Output of a DFT surrogate for known or invented materials.

At the ML-r2SCAN+rVV10 level, the (100) surface of Ba4La3Bi11Pd4 [#25] shows a surface energy σ of 0.75 J m-2.

According to ML-r2SCAN with HSE06's shift, melt-quenched amorphous AlTaLaYOxNy (Al:Ta:La:Y = 50:26:19:5, O:N = 54:46) (remark: a learned potential made the glass; this method failed a lab check) has an estimated optical gap E_opt from Tauc extrapolation of 3.70 eV.

According to ML-r²SCAN, Na2MgSiS4 [#31] has a hole eff. mass of 2.10 m_e.

At the ML-GGA-PBEsol level, Ba5Ga8Ni12Te4As6 [#160] shows a bulk modulus B of 70 GPa.

At the ML-r2SCAN+rVV10 with HSE06 band edges level, a beryllium monovacancy (VBe) in CdBeTe2 [#122] (under the most favorable growth conditions for the defect) (remark: further charges may be stable) shows a formation energy with the Fermi level at midgap of 0.03 eV.

According to ML-r2SCAN+rVV10, the (01-15) surface of Cs3Bi2V3O12 [R3c] has an IP of 5.47 eV.

According to ML-HSE06 + spin-orbit coupling, InAs0.8125Sb0.1875/AlSb on In0.625Al0.375As(001) (remark: this method failed a lab check) has a VBO (InAs0.8125Sb0.1875 relative to AlSb) of -0.03 eV.

According to ML-r²SCAN, Ca4AgGa [C2/c] has a plasma frequency of 2.67 eV.